Surrogate-model predictions

cubic boron arsenide, V_B–Ag_B by estimated HSE06 => binding energy Eb (> 0 is attractive) for neutral defects 1.65 eV
4H-silicon carbide, S_C–Co_C by ML-estimated HSE06 => binding energy Eb (> 0 is attractive) for Co_C[-] + S_C[2+] ⇌ (Co_C-S_C)[+] 1.05 eV